Neural-network predictions for materials that may not exist (not calculations)

Calculations on hexagonal KGa$_3$(SeO$_3$)$_2$F$_6$ in P6$_3$mc (300 K) with ML-DFT-r2SCAN yield a median group velocity of heat-carrying phonons of 2.06 km/s.

With ML-r2SCAN+rVV10, we obtain for monoclinic Zn$_6$TeSe$_2$S$_3$ in C2/m (300 K) a median group velocity of heat-carrying phonons of 2.32 km/s.